# Predictions of a model fitted to DFT for known or invented materials (not calculations)

Th2SiI3 (C2/m), (40-3) surface by ML-r2SCAN+D4 => work function 3.6 eV